At the ML-r2SCAN+rVV10 level, SrAgBi [P63/mmc] shows an elastic constant (C12) of 49 GPa.
At the ML-r2SCAN level, cubic Mg5Al6In11Cu2 [#216] shows an elastic constant (C12) of 43 GPa.
According to ML-r2SCAN+rVV10 and r2SCAN, rhombohedral BiSbTe3 [#160] has an elastic constant (C12) of 18 GPa.
According to ML-r2SCAN, cubic Ba6Sr2RhPd [#225] has an elastic constant (C12) of 10 GPa.
At the ML-r2SCAN level, cubic La4CaTa3O12 [#229] shows an elastic constant (C12) of 93 GPa.
According to ML-r2SCAN, tetragonal Sr2Fe4As3 [#119] has an elastic constant (C12) of 32 GPa.
According to ML-r2SCAN, tetragonal ordered SrGa0.2Al0.8 [#123] has an elastic constant (C12) of 23 GPa.
At the ML-r2SCAN level, orthorhombic Al4Ga3Fe2Ag2Ru5 [#65] shows an elastic constant (C12) of 113 GPa.